Approximate values from a learned model for possibly hypothetical materials (not calculations)

Calculations on the (20-1) face of Sr2AlTe4 [No. 11] with ML-DFT-r2SCAN yield a work function φ of 4.22 eV.